Read every value below as a machine-learned estimate of what the stated method would give, not as a calculation or measurement. Some random noise has been added.

Our surrogate HSE06 estimate of the attachment energy (one extra neutral interstitial joining a neutral cluster, positive if bound) for the GaV complex in Si (Fd-3m) after capturing Ru at an interstitial site is 3.9 eV.
With exchange and correlation described by surrogate r2SCAN, the segregation energy per dopant atom for the Na interstitial placed at the C49-TiSi2-on-SiGe(110) interface (remark: an idealized interface) is -1.4 eV.
Property: defect-pair binding energy (all species neutral, positive for attraction); system: the first-neighbour pair formed by the Bi_O substitutional defect and Se at a site normally held by O in tetragonal SrTiO3; surrogate HSE06 value: 1.4 eV.
For reference, the surrogate HSE06 complex binding energy (sum of the two neutral formation energies minus that of the neutral pair) for the nearest-neighbour configuration of substitutional Si on the Se site and B substituting for Zn in zinc-blende ZnSe is 2.64 eV.
Note on the 1NN complex of one Si atom in place of a host Ga atom with Pd at an interstitial site in GaAs (F-43m): pair stabilization energy (energy saved by combining two neutral defects into a neutral complex) with surrogate HSE06 is about 0.2 eV.
At the surrogate HSE06 level, the pair binding energy (energy of the isolated neutral defects minus that of the neutral pair) for a single N atom replacing O next to an extra Ti atom between lattice sites in bixbyite Sc2O3 is 4.64 eV.
When an interface between Cd and SiGe(110) containing In on a host lattice site (remark: an idealized interface) is treated with surrogate r2SCAN, the interfacial segregation energy is -1.1 eV.
With exchange and correlation described by surrogate HSE06, the binding energy (cost of moving the two defects far apart, all species neutral) for tetragonal SrTiO3 with an interstitial Nb atom sitting right next to a single Y atom replacing Ti is 3.7 eV.
If you need the relaxed separation energy per unit area for the Sn(100)/MoN(0001) (δ-MoN structure) boundary decorated with 1/3 ML of O (remark: this method has passed no lab check, and failed one on pairs that react), surrogate r2SCAN+rVV10 gives 1.3 J/m².
The table lists the surrogate r2SCAN+rVV10 relaxed work of separation for the NiAl(110)/baddeleyite-type HfO2(111) interface with an amount of Mg equivalent to 1/3 ML (remark: this method failed a lab check: a work of adhesion's change between two substrates) as 1.45 J/m².
The value we adopt for the surrogate r2SCAN bulk-to-interface transfer energy (dopant energy at the best interface site minus that in the semiconductor) of an interstitial C atom sitting between the ScGe film and the Ge(111) surface (remark: an idealized interface) is -2.5 eV.
The surrogate r2SCAN functional places the work of separation for C-ended tungsten carbide-type WC(0001) coated with Au(001), with Zr at an areal density of 9.1 nm^-2 at the boundary (remark: not checked against measurements) at 3.2 J/m2.
Surrogate HSE06 | HfO2 (P21/c) with the Si_O substitutional defect sitting right next to the P-on-Hf substitution (remark: all defects neutral) | binding energy | 5.2 eV
Next is a complex of interstitial Na and Au at an interstitial site at nearest-neighbour separation in zinc-blende AlAs, where surrogate HSE06 puts the complex binding energy (sum of the two neutral formation energies minus that of the neutral pair) at 1.4 eV.
Going by surrogate HSE06, the association energy (energy released on pairing, with all species neutral) for the first-neighbour pair formed by a single Pd interstitial and an extra Pt atom between lattice sites in HfZrO4 should be 1.53 eV.
Entry for the InV complex in silicon after capturing a single Zr interstitial: surrogate HSE06 interstitial binding energy (relative to the existing neutral cluster and a distant neutral interstitial, positive if bound) = about 2.8 eV.
The surrogate r2SCAN data give the relaxed separation energy per unit area for TiN(001) on M′-fergusonite-type YTaO4(010) with H at an areal density of 3.7 nm^-2 where the two meet (remark: not checked against measurements) as 0.45 J/m².
